{"formula": "AgAlTe2S6 homobilayer", "xc": "ML-r²SCAN+rVV10", "remark": "this method failed a lab check", "interfacial work of separation [J m⁻²]": 0.344}
{"formula": "Rb2CeCl4F2", "sg": "C2/m", "xc": "ML-r²SCAN+rVV10", "bulk elastic modulus [GPa]": 19.2}
{"formula": "Mo2V", "sg": "P-3m1, trigonal", "case": "(10-13) surface", "xc": "ML-DFT-r2SCAN", "work function [eV]": 4.07}
{"formula": "MgPb2S3", "sg": "P21/m, monoclinic", "xc": "ML-r²SCAN+rVV10", "bulk elastic modulus [GPa]": 56}
{"formula": "LuBO3", "sg": "Cmcm, orthorhombic", "case": "(001) surface, from the bulk band edges", "xc": "ML-DFT-r2SCAN", "valence band maximum below the vacuum level [eV]": 6.10}
{"formula": "SbCu2VF8", "sg": "C2/m, monoclinic", "xc": "ML-DFT-r2SCAN", "E_f [eV atom⁻¹]": -2.20}
{"formula": "In2Sr7Se6F8", "sg": "C2/m, monoclinic", "xc": "ML-DFT-r2SCAN", "shear modulus G [GPa]": 28.0}
{"formula": "SiO2/HfO2 (amorphous, oxide dipole layer with Pm/In = 75/25)", "xc": "ML-DFT-r2SCAN", "remark": "a learned potential made the glass; this method failed a lab check; the HfO2 is largely crystalline", "ΔVt [V]": -0.462}